{"compound": "interface of Sn₀.₀₆₂₅Ge₀.₉₃₇₅ with Ge₀.₄₃₇₅Sn₀.₅₆₂₅, pseudomorphic on Si₀.₂₅Ge₀.₇₅(001)", "method": "ML-HSE06 + spin-orbit coupling", "remark": "this method failed a lab check", "ΔE_c (second layer relative to the first layer) [eV]": -0.2}
{"compound": "interface of CdSe₀.₃₇₅S₀.₆₂₅ with CdSe₀.₈₁₂₅S₀.₁₈₇₅, pseudomorphic on GaSb(001)", "method": "ML-HSE06 + spin-orbit coupling", "remark": "this method failed a lab check", "ΔE_c (second layer relative to the first layer) [eV]": -0.1}
{"compound": "interface of Al₀.₁₈₇₅Ga₀.₈₁₂₅As₀.₃₁₂₅Sb₀.₆₈₇₅ with Ga₀.₃₁₂₅Al₀.₆₈₇₅Sb, pseudomorphic on In₀.₃₇₅Al₀.₆₂₅Sb(001)", "method": "ML-HSE06 + spin-orbit coupling", "remark": "this method failed a lab check", "ΔE_c (second layer relative to the first layer) [eV]": 0.7}
{"compound": "interface of Ga₀.₅Al₀.₅N with Al₀.₈₁₂₅In₀.₁₈₇₅N, pseudomorphic on GaN(0001)", "method": "ML-HSE06 + spin-orbit coupling", "remark": "this method failed a lab check", "ΔE_c (second layer relative to the first layer) [eV]": -0.3}
{"compound": "Hg0.25Mg0.75S0.0625Se0.9375/In0.5Al0.4375Ga0.0625As0.8125Sb0.1875 on Zn0.1875Mg0.8125Se(110)", "method": "ML-HSE06 + spin-orbit coupling", "remark": "this method failed a lab check", "ΔE_c (second layer relative to the first layer) [eV]": 0.2}
{"compound": "interface of GaSb₀.₆₂₅As₀.₃₇₅ with ZnSe, pseudomorphic on Si₀.₅Ge₀.₅(001)", "method": "ML-HSE06 + spin-orbit coupling", "remark": "this method failed a lab check", "ΔE_c (second layer relative to the first layer) [eV]": -0.1}
{"compound": "interface of GaSb₀.₂₅As₀.₇₅ with InP, pseudomorphic on GaSb(001)", "method": "ML-HSE06 + spin-orbit coupling", "remark": "this method failed a lab check", "ΔE_c (second layer relative to the first layer) [eV]": 0.2}
{"compound": "interface of MgS₀.₁₂₅Se₀.₆₂₅Te₀.₂₅ with In₀.₃₁₂₅Ga₀.₆₈₇₅As₀.₀₆₂₅Sb₀.₉₃₇₅, pseudomorphic on In₀.₅Ga₀.₅As(001)", "method": "ML-HSE06 + spin-orbit coupling", "remark": "this method failed a lab check", "ΔE_c (second layer relative to the first layer) [eV]": -0.4}
{"compound": "AlAs0.5625P0.4375/GaP on GaAs(001)", "method": "ML-HSE06 + spin-orbit coupling", "remark": "this method failed a lab check", "ΔE_c (second layer relative to the first layer) [eV]": 0.1}
{"compound": "interface of In₀.₇₅Ga₀.₂₅As₀.₈₁₂₅P₀.₁₈₇₅ with Al₀.₅₆₂₅Ga₀.₄₃₇₅As₀.₁₈₇₅Sb₀.₈₁₂₅, pseudomorphic on InP(001)", "method": "ML-HSE06 + spin-orbit coupling", "remark": "this method failed a lab check", "ΔE_c (second layer relative to the first layer) [eV]": 1.0}
{"compound": "In0.3125Al0.375Ga0.3125As/In0.9375Ga0.0625P on AlP0.375Sb0.625(110)", "method": "ML-HSE06 + spin-orbit coupling", "remark": "this method failed a lab check", "ΔE_c (second layer relative to the first layer) [eV]": -0.1}
{"compound": "interface of Ga₀.₇₅Al₀.₂₅N with Mg₀.₀₆₂₅Cd₀.₂₅Zn₀.₆₈₇₅O, pseudomorphic on GaN(0001)", "method": "ML-HSE06 + spin-orbit coupling", "remark": "this method failed a lab check", "ΔE_c (second layer relative to the first layer) [eV]": -1.1}